Y4Al2Ag in #166; ML-DFT-r2SCAN; interband ε2 at 2 eV 15